Estimates for ideal, clean interfaces

Calculations on P-6m2 WC(10-10) on P-6m2 MoP(0001) with surrogate r2SCAN+rVV10 yield a work of separation W_sep of 5.92 J m⁻².

Calculations on a TbN (100)/CaIn2P2 (0001) junction with surrogate r2SCAN+rVV10 yield a work of separation W_sep of 1.11 J m⁻².